Neural-network predictions for real and hypothetical materials (not simulated directly)

## Ca3AuSn3 (C2/m)
ML-r²SCAN results
reflectivity at 550 nm: 48.6 %

## orthorhombic SmGa11Ag2Ge3 (Pmmn)
ML-r²SCAN results
reflectivity at 550 nm: 74.4 %